Properties predicted by machine learning for real and hypothetical materials (not calculations):

| Crystal | Theory | Remark | W$_{sep}$ [J m⁻²] |
|---|---|---|---|
| W(110) on Sr-ended SrHfO3(101) (orthorhombic perovskite structure) | ML-r2SCAN+rVV10 | this method failed a lab check | 1.23 |
| Rh (001) deposited on orthorhombic perovskite-type YAlO$_3$ (001) | ML-r2SCAN+rVV10 | this method failed a lab check | 1.85 |
| Co(0001) on IrO2(100) (rutile structure) | ML-r2SCAN+rVV10 | this method failed a lab check | 3.29 |
| Ir (001) deposited on ilmenite-type ZnTiO$_3$ (10$\bar{1}$4) | ML-r2SCAN+rVV10 | this method failed a lab check | 1.66 |
| Cr(110) on LaPO4(001) (monazite structure) | ML-r2SCAN+rVV10 | this method failed a lab check | 1.21 |
| Pb (111) deposited on calcium hexaboride-type LaB$_6$ (111) | ML-r2SCAN+rVV10 | this method failed a lab check | 0.77 |
| TiAl (101) deposited on rock salt-type VN (001) | ML-r2SCAN+rVV10 | this method failed a lab check | 2.41 |
| Pb(111) on MoB(112) (α-MoB structure) | ML-r2SCAN+rVV10 | this method failed a lab check | 1.68 |
| Cu$_3$Au (111) deposited on scheelite-type BaWO$_4$ (001) | ML-r2SCAN+rVV10 | this method failed a lab check | 0.54 |
| W(110) on LaOBr(001) (matlockite structure) | ML-r2SCAN+rVV10 | this method failed a lab check | 0.52 |
| Ni (001) deposited on N-terminated antiperovskite-type Ti$_3$AlN (111) | ML-r2SCAN+rVV10 | this method failed a lab check | 4.47 |
| Ag(111) on Al-ended LiAlO2(101) (γ-LiAlO2 structure) | ML-r2SCAN+rVV10 | this method failed a lab check | 0.94 |
| Ag (111) deposited on ilmenite-type MgTiO$_3$ (10$\bar{1}$4) | ML-r2SCAN+rVV10 | this method failed a lab check | 0.69 |
| Zr(0001) on Sr-ended SrZrO3(010) (orthorhombic perovskite structure) | ML-r2SCAN+rVV10 | this method failed a lab check | 1.54 |
| Ag (001) deposited on α-MoB-type WB (110) | ML-r2SCAN+rVV10 | this method failed a lab check | 2.23 |
| Pt(111) on MgO(001) (rock salt structure) | ML-r2SCAN+rVV10 | this method failed a lab check | 0.99 |
| Cu(001) on Cu2O(111) (cuprite structure) | ML-r2SCAN+rVV10 | this method failed a lab check | 2.17 |
| La (001) deposited on ZrO$_2$ ($\bar{1}$11) (baddeleyite type) | ML-r2SCAN+rVV10 | this method failed a lab check | 1.64 |
| Hf (0001) deposited on ZrO2-terminated cubic perovskite-type BaZrO$_3$ (001) | ML-r2SCAN+rVV10 | this method failed a lab check | 1.87 |
| Rh(001) on YTaO4(010) (M′-fergusonite structure) | ML-r2SCAN+rVV10 | this method failed a lab check | 1.10 |
| Ga(010) on HfSi(210) (FeB structure) | ML-r2SCAN+rVV10 | this method failed a lab check | 2.19 |
| Pt (111) deposited on Si-terminated W5Si3-type Mo$_5$Si$_3$ (110) | ML-r2SCAN+rVV10 | this method failed a lab check | 4.17 |
| Cu(001) on Mo2C(110) (ζ-Fe2N structure) | ML-r2SCAN+rVV10 | this method failed a lab check | 3.47 |
| Na (110) deposited on bixbyite-type Y$_2$O$_3$ (110) | ML-r2SCAN+rVV10 | this method failed a lab check | 0.64 |
| CuZn (110) deposited on spinel-type MgGa$_2$O$_4$ (001) | ML-r2SCAN+rVV10 | this method failed a lab check | 0.70 |
| Mg (0001) deposited on monoclinic tungsten trioxide-type WO$_3$ ($\bar{1}$01) | ML-r2SCAN+rVV10 | this method failed a lab check | 1.93 |
| Sc (0001) deposited on MnP-type IrSi (011) | ML-r2SCAN+rVV10 | this method failed a lab check | 4.23 |
| Zn(0001) on HfGeO4(001) (scheelite structure) | ML-r2SCAN+rVV10 | this method failed a lab check | 0.46 |
| Ag (111) deposited on C40-type TaSi$_2$ (10$\bar{1}$1) | ML-r2SCAN+rVV10 | this method failed a lab check | 2.25 |
| La(001) on NaF(110) (rock salt structure) | ML-r2SCAN+rVV10 | this method failed a lab check | 0.79 |
| Ba(110) on BaSO4(100) (baryte structure) | ML-r2SCAN+rVV10 | this method failed a lab check | 0.64 |
| Os(0001) on ZnTiO3(0001) (ilmenite structure) | ML-r2SCAN+rVV10 | this method failed a lab check | 1.20 |